Estimates, from a fitted model

For each compound: ML-estimated band gap [electron-volts]; ML-estimated enthalpy of formation [eV/atom]; ML-estimated hardness H [GPa]; ML-estimated volume per atom [Å^3]
MgAg2SnS4 | 2.17 -0.65 1.86 23.5
Ru0.85Co0.15P2 | 0.70 -0.57 14.3 14.29
HfS0.28Se1.72 | 1.21 -1.52 2.08 24.5
Cs3GdPt3S6 | 1.79 -1.16 2.13 27.5
Na0.05K0.95BaB5O9 | 4.22 -2.78 5.9 12.38
N0.2C0.8 | 3.22 0.20 23.4 10.00
HfS1.9Te0.1 | 1.47 -1.73 2.32 23.0
K2Li3Zn2BN4 | 2.70 -0.62 4.70 12.60
Sr2.6Ba0.4Bi1.06N0.97O0.05 | 0.87 -1.05 2.64 29.3
GeAgPSe | 1.38 -0.17 3.00 22.2
RbEuBr3 | 2.96 -2.26 0.56 38.2
PB3 | 2.90 -0.35 23.6 10.00
Ce3CI5 | 1.51 -1.51 1.34 35.9
NbCl0.03N0.97O (P21/c, #14) | 2.10 -1.93 14.3 10.83
Er0.5Y0.5La3S6 | 2.26 -2.42 3.02 24.4
Ba3BAs0.5P0.5O3 | 2.16 -2.52 4.35 22.4
Pr0.95Nd0.05MnAsO | 0.93 -2.04 4.37 18.61
Ba1.88Sr0.12YAg5S6 | 1.97 -1.21 1.66 23.0
GaCoO3 | 2.10 -1.77 15.7 9.30
Ba4Ge3S9Br2 | 2.86 -1.55 1.82 28.6
Ni0.93Zn0.07O | 3.88 -1.27 6.4 9.19
KYZnSe3 | 2.54 -1.61 1.65 27.2
AlH3N0.8O0.2Cl3 | 6.54 -1.20 0.84 17.70
Rb0.05Tl0.95CdCO3F | 4.34 -1.59 1.88 14.85